1. KGaTe2(110) (space group I4/mcm), from the bulk band edges: ML-r²SCAN+rVV10 E_vac − E_VBM 3.3 eV
2. CuLu7Mo12O48 (space group P1): ML-r2SCAN bulk elastic modulus 34 GPa